Predictions of a model fitted to DFT for real and hypothetical materials.

Within ML-r2SCAN+rVV10, amorphous Hf44Ti30Si26 oxide (remark: a learned potential made the glass) is found to have a dens. of 5.9 g/cm3.